We used a machine-learned model to estimate what the named method would give for every value below; these are not calculations or measurements. Some random noise has been added.

Using surrogate HSE, we find that the pairing energy for neutral defects (energy cost of separating the pair) for a B_i-F_As pair in zinc-blende aluminum arsenide is about 3.2 eV.
The surrogate r²SCAN number for the segregation energy per dopant atom of a substitutional sulfur atom placed at the Hf2Pd-on-Si(001) interface (remark: an idealized interface) is about -2.2 eV.
Our surrogate HSE estimate of the binding energy (positive if they attract) (between neutral defects) for Fe on Ge's site next to Se on Ge's site in diamond-cubic Ge (Fd-3m) is 1.80 eV.
[surrogate r²SCAN] The segregation energy (minimum dopant energy over interface sites minus its energy within the semiconductor) for an extra zinc atom between lattice sites at the Ge(110) face beneath a layer of Sc (remark: an idealized interface) is -2.3 eV.
For Zr(0001) on Hf-terminated HfB2(0001) with boron at 11.8 atoms per nm² where the two meet (remark: this method has passed no lab check, and failed one on pairs that react), surrogate r2SCAN+rVV10 gives the relaxed adhesion energy (work per area to split the interface, minimized over which surface keeps the impurity) as 5.4 J m⁻².
Our surrogate HSE estimate of the binding energy of the complex (neutral defects, isolated defects minus complex) for a P–Sb defect pair (P_Ge–Sb_Ge) in zinc-blende Si0.5Ge0.5 (chemically ordered alloy) is 0.4 eV.
What does surrogate r²SCAN give for the segregation energy (dopant energy at the best interface site minus that inside the semiconductor) of gallium substituting for Si located at the Si(111)/V3Ge boundary (remark: an idealized interface)? about -1.15 eV.
For a system consisting of arsenic on the Si sublattice in the interfacial region of TaB (relaxed from COD 2310099)/SiGe(110) (remark: an idealized interface), the surrogate r²SCAN segregation energy per atom (most stable interface position minus a position inside the semiconductor) is -0.4 eV.
Going by surrogate r²SCAN, the relaxed separation energy per unit area for an interface holding hydrogen at an areal density of 5.7 nm^-2 between Tl(0001) and LiYF4(112) (remark: not checked against measurements) should be 0.1 J m⁻².
For the Au(111)/NiSi2(110) boundary decorated with a sheet density of 1.3e15 chlorine atoms per cm² (remark: this method has passed no lab check, and failed one on pairs that react), surrogate r2SCAN+rVV10 gives the relaxed interfacial work of separation as 0.94 J m⁻².
Turning to Ge containing interstitial carbon attached to a complex of one vacancy and four Si on adjoining lattice sites (remark: all defects neutral), the surrogate HSE incremental interstitial binding energy amounts to about 5.5 eV.
Entry for the (As_Si + C_Ge) complex in zinc blende Si0.5Ge0.5 (ordered alloy structure): surrogate HSE binding energy (positive if they attract) (between neutral defects) = -0.11 eV.
The short answer is that the surrogate r²SCAN interfacial segregation energy for germanium occupying one Si site at the interface that Si(111) forms with ErS (remark: an idealized interface) is about -0.4 eV.
Going by surrogate HSE, the defect-defect binding energy for an extra sodium atom on the monolayer trapped at a vacant Mo site in single-layer MoSe2 (remark: all defects neutral) should be about 2.6 eV.
[surrogate HSE] The pair binding energy (neutral pair from neutral constituents, > 0 is attractive) for a defect pair of a carbon interstitial and germanium at the gallium position (C_{i}–Ge_{Ga}) in zinc-blende GaP (F-43m) is 1.0 eV.
With surrogate r2SCAN+rVV10, the relaxed work of separation (cost per unit area of detaching the film, with the impurity on the more favourable face) for an interface holding 9.7 atoms/nm² of sulfur between Pd(111) and MoO2(100) (remark: this method has passed no lab check, and failed one on pairs that react) is 1.11 J m⁻².
As for a vacancy whose nearest neighbours include two Mg and two Be in diamond-cubic Ge (No. 227), the total neutral-cluster binding energy with surrogate HSE comes out at 2.8 eV.
